Estimates from a network trained on simulations (not calculations).

Formula & Space group & Functional & Luminous transmittance of a 10 nm thick film [%] \\
\hline
Ti$_{2}$Au$_{4}$MgSi$_{3}$ & P$\bar{4}$m2, No. 115 & ML-r²SCAN & 20.2 \\